Y2Au on 3C-SiC(001) by ML-r2SCAN with HSE06 band edges (remark: this method failed a lab check) -> n-type Schottky barrier 0.40 eV
3C-SiC(001) with a Sn overlayer by ML-r2SCAN with HSE06 band edges (remark: this method failed a lab check) -> n-type Schottky barrier 0.41 eV
Ta3B4 on ZnO(0001) by ML-r2SCAN with HSE06 band edges (remark: this method failed a lab check) -> n-type Schottky barrier -0.56 eV
β-Ga2O3(-201) with a LaCu2 overlayer by ML-r2SCAN with HSE06 band edges (remark: this method failed a lab check) -> n-type Schottky barrier -0.23 eV
NiZn on CdZnTe2(001) by ML-r2SCAN with HSE06 band edges (remark: this method failed a lab check) -> n-type Schottky barrier 0.64 eV
ZnO(000-1) with a GdSi overlayer by ML-r2SCAN with HSE06 band edges (remark: this method failed a lab check; 4f levels left out) -> n-type Schottky barrier -0.07 eV
GaAs(110) with a Hf5Sn3 overlayer by ML-r2SCAN with HSE06 band edges (remark: this method failed a lab check) -> n-type Schottky barrier 0.52 eV
IrSi on c-BN(001) by ML-r2SCAN with HSE06 band edges (remark: this method failed a lab check) -> n-type Schottky barrier 3.28 eV